Machine-learning estimates, not calculations

{"compound": "hexagonal GaN", "system": "F-on-N substitution directly beside Sn substituting for Ga", "method": "surrogate HSE06", "binding energy of the complex formed via F_N(0) + Sn_Ga(+1) → F_N–Sn_Ga(+1) [eV]": 1.11}
{"compound": "baddeleyite (ZrO2)", "system": "P occupying one O site and Nb substituting for Zr side by side", "method": "estimated HSE06", "binding energy (positive if they attract) (Fermi level at the conduction band's bottom) [eV]": 0.18}
{"compound": "monoclinic HfO2", "space_group": "P21/c", "system": "Li at an interstitial site as a nearest neighbour of P occupying one O site", "method": "ML-HSE06", "binding energy (positive if they attract) (between neutral defects) [eV]": 3.61}
{"compound": "CoSi2", "space_group": "Fm-3m", "system": "Be on the Si site paired with a Si vacancy, fluorite-type", "method": "ML-predicted r2SCAN", "activation energy for migration [eV]": 1.97}
{"compound": "monoclinic Ga2O3", "system": "nearest-neighbor pair of an O interstitial and an extra, interstitial C atom", "method": "ML-HSE06", "binding energy with pair and constituents neutral [eV]": 2.39}
{"compound": "Cu2O", "space_group": "Pn-3m", "system": "substitutional Na on the Cu sublattice next to substitutional W on the Cu sublattice", "method": "ML-estimated HSE06", "remark": "shallow levels aren't counted", "0/-1 charge-state transition energy above the VBM [eV]": 1.99}
{"compound": "diamond-cubic Ge", "space_group": "Fd-3m", "system": "Be_i-F_i pair", "method": "estimated HSE06", "remark": "shallow levels aren't counted", "ε(+1/-1) above the valence band maximum [eV]": 0.69}
{"compound": "α-Al2O3", "system": "K-on-Al substitution as a nearest neighbour of substitutional Ga on the O site", "method": "ML-HSE06", "remark": "shallow levels aren't counted", "transition level above valence band (+4/+3) [eV]": 1.04}
{"compound": "3C-SiC", "system": "Ge atom occupying a Si site paired with La in place of one Si atom", "method": "ML-HSE06", "remark": "shallow levels aren't counted", "transition level above valence band (0/-1) [eV]": 0.97}
{"compound": "zinc-blende SiGe", "space_group": "F-43m", "system": "interstitial Na beside As substituting for Si, an ordered alloy", "method": "ML-estimated HSE06", "energy released by the reaction As_Si(+1) + Na_i(+1) + 2 e⁻ → As_Si–Na_i(0) [eV]": 0.16}
{"compound": "bixbyite In2O3", "space_group": "Ia-3", "system": "nearest-neighbour pair of S occupying one O site and one H atom in an interstitial position", "method": "ML-predicted HSE06", "binding energy in the neutral charge state [eV]": 0.15}
{"compound": "orthorhombic Si2N2O", "system": "F on the N sublattice next to O substituting for N", "method": "estimated HSE06", "remark": "shallow levels aren't counted", "+1/-1 level relative to the VBM [eV]": 4.11}
{"compound": "alpha-quartz SiO2", "system": "Lu on Si's site next to interstitial O", "method": "estimated HSE06", "binding energy when E_F lies at the valence band's top [eV]": 1.86}
{"compound": "zinc-blende GaAs", "space_group": "F-43m", "system": "Se on As's site next to Si on Ga's site", "method": "ML-HSE06", "neutral complex dissociation energy [eV]": -0.1}
{"compound": "2H-AlN", "system": "Li on the Al site paired with Mn in place of one Al atom", "method": "ML-estimated HSE06", "complex binding energy with E_F at the valence band's top [eV]": -0.01}
{"compound": "HfZrO4", "space_group": "Pc", "system": "germanium atom occupying a hafnium site paired with rhenium substituting for zirconium, an ordered alloy", "method": "ML-predicted HSE06", "binding energy with pair and constituents neutral [eV]": 0.1}